{"formula": "Nb4AlC3(0001) [P63/mmc]/InF3(10-14) [R-3c] interface, lattice match 2", "xc": "ML-r2SCAN+rVV10 with HSE06 band edges", "remark": "this method failed a lab check", "n-type Schottky barrier height [eV]": 0.47}
{"formula": "SrxCa1−xSnO3 (x = 0.5)/AgTaxSb1−xO3 (x = 0.75) heterojunction (substrate: SrTiO3(001))", "xc": "an ML model of a dielectric-dependent hybrid + spin-orbit coupling", "remark": "this method failed a lab check", "barrier height for holes going from Sr0.5Ca0.5SnO3 to AgTa0.75Sb0.25O3 [eV]": -1.12}
{"formula": "interface between WN and InGaAs2(110)", "xc": "ML-r2SCAN with HSE06 band edges", "remark": "this method failed a lab check", "n-type Schottky barrier height [eV]": -0.27}
{"formula": "Nb2Ga", "sg": "I4/mcm, No. 140", "xc": "ML-PBEsol + spin-orbit coupling", "ρ(300 K) [μΩ-cm]": 34.5}